Properties predicted by machine learning for materials that may not exist (not first-principles results).

When PbHfO3/Y0.5Bi0.5ScO3 on PrScO3(001) is calculated with an ML model of a dielectric-dependent hybrid with spin–orbit coupling (remark: this method failed a lab check), the VBO (PbHfO<sub>3</sub> − Y<sub>0.5</sub>Bi<sub>0.5</sub>ScO<sub>3</sub>) is 0.0 eV.